Estimated by a model fitted to DFT

Formula; Symmetry; System; Theory; Binding energy (positive if they attract) (K_Hf(-1) + Ti_Hf(0) → K_Hf–Ti_Hf(-1)) [eV]
polar orthorhombic HfO₂; Pca2₁, #29; complex of a potassium substitutional on hafnium and a titanium substitutional on hafnium; estimated HSE06; 0.94